ruthenium in rhodium at 450 K; ML-DFT (r2SCAN); free energy of segregation to grain boundaries -0.11 eV
nitrogen in ruthenium at 750 K; ML-DFT (r2SCAN); free energy of segregation to grain boundaries -1.11 eV
tellurium in copper at 550 K; ML-DFT (r2SCAN); free energy of segregation to grain boundaries -0.95 eV
P in Cu at 550 K; ML-DFT (r2SCAN); free energy of segregation to grain boundaries -0.87 eV